Estimates for ideal, clean interfaces

When Pm-3m YZn(100) on Pnma Ru2Si(001) is calculated with ML-r2SCAN+rVV10, the work of interfacial separation is 3.8 J/m2. We ran ML-r2SCAN+rVV10 on the YCu₅ (0001) [P6/mmm]/Ti (0001) [P6₃/mmc] interface and found that its work of interfacial separation is 4.2 J/m2. We ran ML-r2SCAN+rVV10 on R-3c LaAlO3(10-14) on I4/mcm Ba3SiO5(112) and found that its work of interfacial separation is 0.7 J/m2. We ran ML-r2SCAN+rVV10 on the WC (101̄0) [P6̄m2]/V₂MoO₈ (010) [Cmm2] interface (remark: this method failed a lab check: work of separation) and found that its work of interfacial separation is 1.3 J/m2. When the RuB₂ (100) [Pmmn]/HfB₁₂ (111) [Fm3̄m] interface is calculated with ML-r2SCAN+rVV10, the work of interfacial separation is 4.7 J/m2. We ran ML-r2SCAN+rVV10 on C2/c BiVO4(010) on I4/mcm Ba3SiO5(001) and found that its work of interfacial separation is 1.3 J/m2. When the Ta₂C (0001) [P3̄m1]/CuBr (111)A [F4̄3m] interface is calculated with ML-r2SCAN+rVV10 (remark: this method failed a lab check: work of separation), the work of interfacial separation is 2 J/m2. When Au(001) on Al-ended Ti2AlN(0001) (211 MAX structure) is calculated with ML-r2SCAN+rVV10 (remark: this method has passed no lab check, and failed one on pairs that react), the work of separation (WoS) is 3.1 J/m2. When the Ni₃P (110) [I4̄]/BaMg₂P₂ (0001) [P3̄m1] interface is calculated with ML-r2SCAN+rVV10 (remark: this method failed a lab check: work of separation), the work of interfacial separation is 1.5 J/m2. When the ZrMo₂ (111) [Fd3̄m]/TaSi₂ (0001) [P6₄22] interface is calculated with ML-r2SCAN+rVV10, the work of interfacial separation is 5.2 J/m2. When Fm-3m ZrB12(110) on Fm-3m CoSi2(110) is calculated with ML-r2SCAN+rVV10, the work of interfacial separation is 4 J/m2. We ran ML-r2SCAN+rVV10 on the Nb₃B₄ (001) [Immm]/TbMg (110) [Pm3̄m] interface and found that its work of interfacial separation is 2.9 J/m2. We ran ML-r2SCAN+rVV10 on the GaGeTe (0001) [R3̄m]/BaS₃ (101) [P4̄2₁m] interface and found that its work of interfacial separation is 0.3 J/m2. When the NiAl (110) [Pm3̄m]/Ca₃Ti₂O₇ (100) [Cmc2₁] interface is calculated with ML-r2SCAN+rVV10 (remark: this method failed a lab check: work of separation), the work of interfacial separation is 1.1 J/m2. When the Cu₃Al (001) [Pmmn]/SiO₂ (101) [P4₁2₁2] interface is calculated with ML-r2SCAN+rVV10 (remark: this method failed a lab check: work of separation), the work of interfacial separation is 2.1 J/m2. We ran ML-r2SCAN+rVV10 on the VP (101̄0) [P6₃/mmc]/Na₃OCl (100) [Pm3̄m] interface (remark: this method failed a lab check: work of separation) and found that its work of interfacial separation is 1.1 J/m2. We ran ML-r2SCAN+rVV10 on Fm-3m PtSn2(111) on I4/mcm TlInSe2(100) (remark: this method failed a lab check: work of separation) and found that its work of interfacial separation is 0.4 J/m2. We ran ML-r2SCAN+rVV10 on the TiRu (100) [Pm3̄m]/InAs (100) [F4̄3m] interface (remark: this method failed a lab check: work of separation) and found that its work of interfacial separation is 3.4 J/m2. We ran ML-r2SCAN+rVV10 on the Ta₂O₅ (111) [C2/c]/CaGe₂O₅ (010) [P1̄] interface and found that its work of interfacial separation is 1.4 J/m2. We ran ML-r2SCAN+rVV10 on the TiSi₂ (021) [Cmcm]/LuPd (100) [Pm3̄m] interface and found that its work of interfacial separation is 3.2 J/m2. We ran ML-r2SCAN+rVV10 on the BaWO₄ (101) [I4₁/a]/BN (110) [F4̄3m] interface and found that its work of interfacial separation is 0.4 J/m2. When Fd-3m ScNi2(111) on Fm-3m Co2MnSn(111) is calculated with ML-r2SCAN+rVV10, the work of interfacial separation is 4.3 J/m2. We ran ML-r2SCAN+rVV10 on the Ta (110)/C49-structured HfSi₂ (111) interface (remark: this method has passed no lab check, and failed one on pairs that react) and found that its work of separation (WoS) is 4.2 J/m2. When the Ru (0001)/cubic perovskite-structured SrVO₃ (110) interface is calculated with ML-r2SCAN+rVV10 (remark: this method has passed no lab check, and failed one on pairs that react), the work of separation (WoS) is 1.6 J/m2.